Crystal & Symmetry & Functional & Result \\
\hline
Pt2CoFe & P4/mmm, No. 123 & ML-DFT (r2SCAN) & plasma frequency 6.39 eV \\
Ag8C & I4/mmm, No. 139 & ML-DFT (r2SCAN) & plasma frequency 5.33 eV \\
Co2Zr8Ti & P6/mmm, No. 191 & ML-DFT (r2SCAN) & plasma frequency 2.40 eV \\
SnInCo4Mn2 & R-3m, No. 166 & ML-DFT (r2SCAN) & plasma frequency 3.63 eV \\
AcC4 & P4/mbm, No. 127 & ML-DFT (r2SCAN) & plasma energy in r2SCAN 4.60 eV \\
Al5RhNi4 & P4/mmm, No. 123 & ML-DFT (r2SCAN) & plasma frequency 5.86 eV \\
Nb2Ba3O7 & Cmmm, No. 65 & ML-r²SCAN+rVV10 & plasma frequency 3.30 eV \\
ZnAu4Ba5 & P4/mmm, No. 123 & ML-DFT (r2SCAN) & plasma frequency 4.43 eV \\
VTa2MgN4 & P-3m1, No. 164 & ML-DFT (r2SCAN) & plasma frequency 2.05 eV \\
Cu2Cr19K3S25 & P4/mmm, No. 123 & ML-DFT (r2SCAN) & plasma frequency 0.97 eV \\
Pt3Ti2 & P4/m, No. 83 & ML-DFT (r2SCAN) & plasma frequency 3.05 eV \\
BiFe2Nb & P4/mmm, No. 123 & ML-DFT (r2SCAN) & plasma frequency 3.68 eV \\